| Formula | Space group | System | Functional | Result |
|---|---|---|---|---|
| CdInAsS | R3m | - | ML-r2SCAN meta-GGA | electron-polaron mass m_pol 0.06 m_e |
| MoPdSe4 | Cm | - | ML-r2SCAN+rVV10 | cohesive energy of the solid 4.0 eV atom⁻¹ |
| BaGd2Se6 | Immm | 300 K | ML-r2SCAN meta-GGA | median phonon scattering time for heat-carrying modes 7 ps |
| Li2CrO4 | Pnma | - | ML-r2SCAN shifted to the HSE06 gap | threshold energy for direct absorption of 1 per micrometer 4.3 eV |